Estimated by a model fitted to DFT

At the ML-estimated HSE06 level, Ba occupying one Ga site as a nearest neighbour of the F_O substitutional defect in β-Ga2O3 shows a binding energy (positive if they attract) (Ba_Ga(-1) + F_O(+1) → Ba_Ga–F_O(0)) of 1.06 eV.
According to ML-HSE06, a nearest-neighbor pair of interstitial Mn and substitutional F on the O sublattice in θ-Al2O3 (space group C2/m) has a binding energy for F_O(+1) + Mn_i(+3) → F_O–Mn_i(+4) of -1.52 eV.
According to ML-predicted HSE06, Mg on the Al sublattice in the first coordination shell of the As_N substitutional defect in wurtzite AlN has a fixed-charge binding energy for As_N(0) + Mg_Al(-1) → As_N–Mg_Al(-1) of -0.12 eV.
According to estimated r2SCAN, vacancy-mediated nickel diffusion in Ge (space group Fd-3m) (diamond-cubic, on Ge's site, paired with a vacancy of Ge, charge 0) has a diffusion barrier of 1.09 eV.
At the ML-predicted HSE06 level, a Mn interstitial next to interstitial Ni in monoclinic HfO2 shows a pair binding energy at total charge -3 of 0.36 eV.
According to ML-estimated HSE06, substitutional Li on the Ga site and a single Ge atom replacing Ga on neighbouring sites in crystalline InGaZnO4, with Ga and Zn ordered in rows has a defect-pair binding energy for Ge_Ga(+1) + Li_Ga(-1) → Ge_Ga–Li_Ga(0) of 0.57 eV.
According to ML-predicted hybrid DFT (HSE06), an interstitial Li atom next to an interstitial vanadium atom in gallium nitride (remark: shallow levels aren't counted) has a transition level above valence band (+4/+3) of 0.84 eV.
At the ML-estimated HSE06 level, a complex of substitutional Fe on the Zr sublattice and Sc substituting for Hf in HfZrO4 (space group Pc) (an ordered alloy) shows a complex binding energy, Fe_Zr(+1) + Sc_Hf(+1) → Fe_Zr–Sc_Hf(+2) of 0.23 eV.
At the surrogate HSE06 level, the C_O-F_O pair in bixbyite Y2O3 shows a binding energy for C_O(-1) + F_O(+1) → C_O–F_O(0) of 0.49 eV.
According to ML-estimated r2SCAN, Zr_Si–V_Si pair, q = +4 in 3C-SiC has a rate-limiting migration barrier of 5.12 eV.
At the ML-HSE06 level, As-site Se with an adjacent As vacancy in charge state +2 in AlAs (zinc-blende) shows a migration barrier of 2.6 eV.
According to surrogate r2SCAN, vacancy-mediated Sn diffusion in ZnS (space group F-43m) (zinc-blende, on Zn's site, paired with a vacancy of Zn, charge 0) has an energy barrier for diffusion (excluding formation) of 1.61 eV.
At the ML-HSE06 level, a complex of Ga substituting for O and a S_O substitution in α-BeO (remark: shallow levels aren't counted) shows a -2/-3 charge-state transition energy above the VBM of 7.53 eV.
According to ML-HSE06, S on O's site next to a vacancy of In in bixbyite In2O3 (remark: shallow levels aren't counted) has a transition level above valence band (+1/-1) of 2.4 eV.
At the estimated HSE06 level, Cr(i) in the -1 charge state in silicon shows an energy barrier for diffusion (excluding formation) of 0.79 eV.
At the ML-predicted DFT-HSE06 level, interstitial vanadium diffusion in boron monoarsenide (space group F-43m) (zinc-blende, charge state 0) shows a migration barrier of 1.73 eV.
According to ML-HSE06, a nearest-neighbor pair of an O atom at an interstitial site and Mo in place of one C atom in diamond has a binding energy (positive if they attract) (Mo_C(0) + O_i(0) → Mo_C–O_i(0)) of 3.41 eV.
At the estimated HSE06 level, Ba in interstitial configuration carrying total charge +2 in hexagonal La2O3 shows a migration barrier of 1.25 eV.
According to ML-predicted HSE06, In substituting for Zn next to a Ta_Zn substitution in zinc-blende ZnSe (space group F-43m) has a binding energy for In_Zn(+1) + Ta_Zn(+1) → In_Zn–Ta_Zn(+2) of -0.23 eV.
According to surrogate HSE06, a Cl interstitial paired with a Ni_i interstitial in zinc-blende GaAs has a binding energy when E_F lies at the conduction band's bottom of 0.39 eV.
According to surrogate HSE06, the B_Zr-Cl_O pair in monoclinic ZrO2 (remark: shallow levels aren't counted) has a distance of the 0/-1 level below the conduction band of 0.29 eV.
According to ML-estimated HSE06, Li on Mg's site next to Y on Mg's site in MgO (space group Fm-3m) (remark: shallow levels aren't counted) has a (+1/0) level measured from the valence band maximum of 0.05 eV.
According to ML-predicted HSE06, Be on Si's site next to interstitial Cl in orthorhombic Si2N2O (remark: shallow levels aren't counted) has a transition level above valence band (-1/-3) of 4.42 eV.
According to ML-estimated HSE06, the Cu_i defect as a nearest neighbour of the P_Si substitutional defect in alpha-quartz SiO2 (space group P3221) has a binding energy (positive if they attract) (P_Si(-1) + Cu_i(-1) → P_Si–Cu_i(-2)) of 0.47 eV.
According to ML-HSE06, substitutional Ga on the P site as a nearest neighbour of the C-on-P substitution in zinc-blende InP has a pair binding energy at total charge +3 of 1.45 eV.
According to estimated HSE06, the Mg-on-Si substitution in the first coordination shell of Li at an interstitial site in β-Si3N4 (space group P63/m) (remark: shallow levels aren't counted) has a -1/-3 transition level relative to the CBM (downward) of 0.02 eV.
At the ML-HSE06 level, Mo on Ga's site next to N on P's site in zinc-blende GaP shows an energy released by the reaction Mo_Ga(+1) + N_P(0) → Mo_Ga–N_P(+1) of 0.41 eV.
At the surrogate HSE06 level, a vacancy left by a missing N atom adjacent to the Mo-on-B substitution in cubic BN shows a neutral binding energy of 5.51 eV.
At the estimated HSE06 level, the Mg_Ti substitutional defect adjacent to Ca substituting for Ti in rutile TiO2 (remark: shallow levels aren't counted) shows a (-2/-4) level measured from the valence band maximum of 0.81 eV.
According to surrogate r2SCAN, vacancy-mediated Ta_Y (V_Y partner) in charge state -1 in YOF (space group R-3m) (rhombohedral) has a migration enthalpy of 3.51 eV.
According to estimated HSE06, the nearest-neighbour pair of a single H interstitial and the Na-on-La substitution in rhombohedral LaAlO3 has a binding energy with the Fermi level at the valence band's top of 0.52 eV.